Source of all values: a machine-learned model estimating the named method's output, not calculations or measurements. Some random noise has been added.

In this work, the neutral complex binding energy for one Sb atom in place of a host Zr atom immediately neighbouring substitutional S on the O site in monoclinic ZrO2 at the ML-HSE06 level is 0.51 eV.
The value we adopt for the ML-HSE06 defect-pair binding energy (all species neutral, positive for attraction) of one Mo atom in place of a host Cu atom and interstitial Cl side by side in cuprite Cu2O is 2.3 eV.
[ML-r2SCAN] The segregation energy per dopant atom for Pd at an interstitial site at the Si(110) face beneath a layer of V3Si (remark: an idealized interface) is about -1.89 eV.
In the case of Ag(001) on Al-ended Ti2AlC(0001) (211 MAX structure) with 10.3 atoms of Zr per square nanometre where the two meet (remark: this method has passed no lab check, and failed one on pairs that react), the film-substrate work of separation (including relaxation, with the impurity remaining on the surface where it is more stable) from ML-r2SCAN+rVV10 is 2.80 J/m².
Within the ML-HSE06 approximation, the pairwise binding energy for the 1NN complex of the La_Zr substitutional defect with the Cr-on-Zr substitution in zircon, ZrSiO4 (remark: all defects neutral) takes the value about 1.1 eV.
For a single Cu interstitial at the boundary between Si(001) and a film of Er (remark: an idealized interface), the ML-r2SCAN dopant segregation energy (positive if the dopant prefers the semiconductor interior to every interface site) is -2.7 eV.
With exchange and correlation described by ML-HSE06, the binding energy (cost of moving the two defects far apart, all species neutral) for the nearest-neighbour configuration of vanadium occupying one Al site and Sb on the As sublattice in AlAs (F-43m) is 0.52 eV.
As for Au(001) bonded to rutile-type IrO2(110) with F at 5.0 atoms per nm² in between (remark: this method has passed no lab check, and failed one on pairs that react), the film-substrate work of separation (including relaxation, with the impurity remaining on the surface where it is more stable) with ML-r2SCAN+rVV10 comes out at 1.3 J/m2.
Using ML-r2SCAN, we find that the work of separation after relaxation for Pt(111) deposited over 6.7 O atoms per square nanometre on fluorite-type CeO2(111) (remark: not checked against measurements) is 0.33 J/m2.
Next is the C-on-N substitution adjacent to a single Cr atom replacing B in BN (F-43m) (remark: all defects neutral), where ML-HSE06 puts the binding energy at 1.6 eV.
The ML-r2SCAN result for the segregation energy (final minus initial energy as the dopant leaves the semiconductor interior for the best interface site) of interstitial Mn at the plane of contact between amorphous Mg0.8Al0.2O1.1 and Si(001) (remark: an idealized interface; a learned potential made the glass) is 0.39 eV.
